These calculated values have been blurred a little, so none is exact

| formula | system | method | remark | migration barrier (along [1 0 1]) [eV] |
|---|---|---|---|---|
| monoclinic hafnium(IV) oxide | migration of the titanium interstitial, +2 charge state | approximate DFT-HSE06 | If the spin changes on the way, to 2 unpaired electrons, the barrier in r2SCAN could be as low as 2.66 eV; If the spin changes on the way, to 2 unpaired electrons, the barrier in HSE06 could be as low as 2.61 eV | 2.9 |